Estimated by a model fitted to DFT

TiO2 [I41/amd], Y(Ti) diffusing via V(Ti) with charge -5, anatase; estimated r2SCAN; migration enthalpy 2.41 eV
monoclinic ZrO2, Si on Zr's site next to interstitial C; surrogate HSE06 (remark: shallow levels aren't counted); location of ε(0/-2) above the valence band edge 3.75 eV